Machine-learning estimates, not calculations

Pa-3 SrN2O6(110)/F-43m CuI(110) junction by surrogate r2SCAN+rVV10 -> work of separation 0.32 J/m²
RuAl(110) on LaGaO3(010) (orthorhombic perovskite structure) by surrogate r2SCAN+rVV10 (remark: this method failed a lab check: a work of adhesion's change between two substrates) -> work of separation 2.39 J/m²
Fddd TiSi2(010)/I4/mcm Co2B(110) junction by surrogate r2SCAN+rVV10 -> work of separation 4.6 J/m²
C2/c Cu6Sn5(100)/P-3m1 Ta2C(01-11) junction by surrogate r2SCAN+rVV10 -> work of separation 2.68 J/m²
Fm-3m Ir(100) on I41/amd Zr9S2(001) by surrogate r2SCAN+rVV10 -> work of separation 6.14 J/m²
P-3m1 PtTe2(0001)/Fm-3m Pt(110) junction by surrogate r2SCAN+rVV10 -> work of separation 2.2 J/m²
I4/m Nb4N5(001)/Pm-3m LaPd3(100) junction by surrogate r2SCAN+rVV10 -> work of separation 2.48 J/m²
Ibam V6Si5(010) on Fm-3m Co(110) by surrogate r2SCAN+rVV10 -> work of separation 4.62 J/m²
Cu(001) deposited on LiCl(110) (rock salt type) by surrogate r2SCAN+rVV10 (remark: this method failed a lab check: a work of adhesion's change between two substrates) -> work of separation 0.56 J/m²
I4/mmm Ca4Sb2O(001)/P63/m LaBr3(11-20) junction by surrogate r2SCAN+rVV10 -> work of separation 0.33 J/m²
Pd(001) deposited on TaN(11−20) (ε-TaN structure) by surrogate r2SCAN+rVV10 (remark: this method has passed no lab check, and failed one on pairs that react) -> work of separation 2.45 J/m²
P63/mmc Be(10-11)/Pm-3m NbO(100) junction by surrogate r2SCAN+rVV10 -> work of separation 3.57 J/m²
P63/mmc Nb2AlC(0001)/P4/mbm Hf3Si2(111) junction by surrogate r2SCAN+rVV10 -> work of separation 4.19 J/m²
I4/mmm Ba4As2O(110)/P42/mnm SnO2(110) junction by surrogate r2SCAN+rVV10 -> work of separation 1.09 J/m²
Pm-3m HoTl(100)/F-43m SiC(100) junction by surrogate r2SCAN+rVV10 (remark: this method failed a lab check: work of separation) -> work of separation 4.37 J/m²
Pnma TiB(101)/R-3m Ba3Nb2O8(01-12) junction by surrogate r2SCAN+rVV10 (remark: this method failed a lab check: work of separation) -> work of separation 1.69 J/m²